Estimates, from a fitted model

Columns: ML-estimated χ [eV]; ML-estimated total thermal conductivity [W/(m K)]
Li4S6 3.39, 2.35
H2C4I0.25Cl0.75BrN2 3.87, 1.92
monoclinic Ni3O4 (P21/c, monoclinic) 4.42, 8.8
CsSmCuSe3 2.11, 0.80
Ag6Fe2KCsSe7 3.50, 0.366
MoZnN2 3.52, 17.8
Cu2MgGeSe4 4.37, 2.13